Learned estimates of DFT results for materials that may not exist (not calculations):

With ML-r2SCAN+SOC, we obtain for C₁₃H₉IN₂Fe₆ (P1̄) a r2SCAN gap with the coupling of 0.88 eV. Calculations on hexagonal elpasolite GaNaCs₂F₆ with ML-r2SCAN+SOC yield a r2SCAN gap with the coupling of 7.38 eV. Calculations on B₁₈H₈O₂S₂ (P2₁/c) with ML-r2SCAN+SOC yield a r2SCAN gap with the coupling of 3.35 eV. With ML-r2SCAN+SOC, we obtain for Si₁₉Te₈ (R3c) a r2SCAN gap with the coupling of 0.95 eV. With ML-r2SCAN+SOC, we obtain for C₁₀H₆CaN₁₀O₆ (C2/c) a r2SCAN gap with the coupling of 2.35 eV. With ML-r2SCAN+SOC, we obtain for CaP₄ (P2₁/c) a r2SCAN gap with the coupling of 0.67 eV. With ML-r2SCAN+SOC, we obtain for WLuN₃ (C2/c) a r2SCAN gap with the coupling of 2.49 eV. With ML-r2SCAN+SOC, we obtain for ZrNaAgSe₃ (Cmcm) a r2SCAN gap with the coupling of 0.69 eV. Calculations on BiNd₃Pb₄O₁₄ (P2₁) with ML-r2SCAN+SOC (remark: 4f levels left out) yield a r2SCAN gap with the coupling of 1.41 eV. With ML-r2SCAN+SOC, we obtain for Sr₁₃H₁₄OS (P1̄) a r2SCAN gap with the coupling of 0.67 eV. With ML-r2SCAN+SOC, we obtain for SrBa₃Si₂O₈ (P3̄m1) a r2SCAN gap with the coupling of 5.28 eV. Calculations on TaAg₃Se₃Te (R3m) with ML-r2SCAN+SOC yield a r2SCAN gap with the coupling of 1.61 eV. Calculations on C₁₀H₁₀F₂O₄S₂ (P1̄) with ML-r2SCAN+SOC yield a r2SCAN gap with the coupling of 3.88 eV. Calculations on Cr₂TlNaO₈ (P3̄) with ML-r2SCAN+SOC yield a r2SCAN gap with the coupling of 2.39 eV. Calculations on Ga₃LaBaO₇ (Cmm2) with ML-r2SCAN+SOC yield a r2SCAN gap with the coupling of 4.00 eV. With ML-r2SCAN+SOC, we obtain for C₁₂H₁₂NaO₁₂Y (C222₁) a r2SCAN gap with the coupling of 3.00 eV. Calculations on NaBi2O3F (P31) with ML-r2SCAN+SOC yield a r2SCAN gap with the coupling of 2.59 eV. Calculations on ScBiRb₂Se₄ (P2/m) with ML-r2SCAN+SOC yield a r2SCAN gap with the coupling of 1.50 eV. With ML-r2SCAN+SOC, we obtain for PbAl₂Se₄O₁₂ (P1) a r2SCAN gap with the coupling of 4.05 eV. Calculations on Cr₂InNaO₈ (P3̄m1) with ML-r2SCAN+SOC yield a r2SCAN gap with the coupling of 2.78 eV. With ML-r2SCAN+SOC, we obtain for NaRbGeF₆ (Pnma) a r2SCAN gap with the coupling of 7.09 eV. With ML-r2SCAN+SOC, we obtain for C₇H₁₂AgFN₂O₇S (P1̄) a r2SCAN gap with the coupling of 2.81 eV. Calculations on P₁₄H₁₃N₃O (P6₃/mmc) with ML-r2SCAN+SOC yield a r2SCAN gap with the coupling of 2.64 eV. Calculations on Sr4MgSe5 (I4) with ML-r2SCAN+SOC yield a r2SCAN gap with the coupling of 2.62 eV. With ML-r2SCAN+SOC, we obtain for ZnSiAs2 (I-42d) a r2SCAN gap with the coupling of 1.35 eV. With ML-r2SCAN+SOC, we obtain for Y₂ScBMo₂O₁₂ (C2/c) a r2SCAN gap with the coupling of 3.41 eV. With ML-r2SCAN+SOC, we obtain for SrCa2WO6 (R3) a r2SCAN gap with the coupling of 3.81 eV. Calculations on C10H8N2Ge (P-1) with ML-r2SCAN+SOC yield a r2SCAN gap with the coupling of 2.12 eV. With ML-r2SCAN+SOC, we obtain for C₁₀H₈GeAsO₄ (P1̄) a r2SCAN gap with the coupling of 3.49 eV. Calculations on TlMgSO₃ (P3̄m1) with ML-r2SCAN+SOC yield a r2SCAN gap with the coupling of 3.25 eV. With ML-r2SCAN+SOC, we obtain for GaBa₂GeAs (P2₁/m) a r2SCAN gap with the coupling of 0.10 eV. With ML-r2SCAN+SOC, we obtain for Ar₂K₂Li₂GeSe₈ (P4̄m2) a r2SCAN gap with the coupling of 1.32 eV.